Machine-learning estimates, not calculations

ML-DFT-HSE06 gives the Cd-Na pair (Cd_Ga–Na_Ga) in wurtzite GaN a pairing energy (positive means attraction) for Cd_Ga⁻ + Na_Ga⁰ ⇌ (Cd_Ga–Na_Ga)⁻ of 0.31 eV.